Estimated by a model fitted to DFT

[ML-predicted HSE06] zinc-blende SiC, Sb_Si-Se_C pair (remark: shallow levels aren't counted): +3/+2 level relative to the VBM = 1.72 eV
[ML-HSE06] sapphire (Al2O3), La_Al-Nb_Al pair: binding energy of the complex formed via La_Al(0) + Nb_Al(-1) → La_Al–Nb_Al(-1) = 0.54 eV
[ML-estimated HSE06] polar orthorhombic HfO2, 1NN complex of Al substituting for Hf with a single N interstitial: energy gain upon Al_Hf(-1) + N_i(+2) → Al_Hf–N_i(+1) = 1.7 eV